Ba3ScGaSiO9 in P1, #1 / ML-r2SCAN / transverse acoustic velocity 2.96 km/s
Sc10InGa3Pt2S13 in P-6m2 / ML-r2SCAN / transverse acoustic velocity 2.99 km/s
ZrPtO in P-62m, #189 / ML-r2SCAN / transverse acoustic velocity 2.25 km/s
Mg4NpIn3Si2N10 in P-1, #2 / ML-r2SCAN / transverse acoustic velocity 3.62 km/s